ML estimates for known or invented materials

CsBa3Si4 [Pmmn]
functional: ML-DFT-PBEsol
electron-phonon resistivity at 300 K: 104 micro-ohm cm

Mn4Zn4Ga [I4/mmm]
functional: ML-DFT-r2SCAN
electron-phonon resistivity at 300 K: 23 micro-ohm cm

Ni$_{9}$Sb$_{17}$ [Pm, monoclinic]
functional: ML-DFT-r2SCAN
electron-phonon resistivity at 300 K: 25 micro-ohm cm

Ti4ZnSnC2 [P-6m2]
functional: ML-DFT-r2SCAN
electron-phonon resistivity at 300 K: 20 micro-ohm cm